Estimates, from a fitted model

For each compound: ML-estimated Debye temperature θ_D [K]; ML-estimated compression modulus [GPa]; ML-estimated formation enthalpy [eV/at.]; ML-estimated linear expansion coefficient [×10⁻⁶ K⁻¹]
RbBi: 111 15 -0.44 33
WTl0.06B4.14: 723 270 -0.22 4.8
LiAl2O4 (Fd-3m): 807 160 -3.12 12
Zr0.98Ti0.02As1.58Se0.39: 357 120 -1.08 11
Al5As3Se3: 295 49 -0.83 7.2
Cd0.98Hg0.02Te: 158 41 -0.50 4.8
CuIr2Te3.9S0.1: 160 80 -0.27 10
Sr3As2O8: 388 80 -2.62 14
Cu3Te4I: 175 35 -0.16 14
Ru0.6Ti0.4S2: 345 71 -0.91 12
ScNi2AsGe: 340 130 -0.72 13
Ni(SbS2)2: 219 34 -0.37 15
SiAg2S3: 221 54 -0.49 10
W7Hf3: 316 240 -0.07 4.9
Se2Fe15B9: 550 190 -0.29 11
CeCd2Au: 169 70 -0.53 17
Ho10.4RuAl2.6 (P63/mmc): 219 57 -0.33 11
ErPt2Ni9 (P6_3/mmc, #194): 344 190 -0.27 11
TaGa: 326 190 -0.29 9
Al5Ni: 489 100 -0.28 16
Sr0.53Ca0.47PPd3: 225 110 -0.85 15
Sr2CuSe0.03Te0.97O6: 385 130 -2.14 11
La3Sb4Ni3: 263 80 -0.96 15
LaCu0.7275Ag0.2425Sb2: 239 72 -0.79 15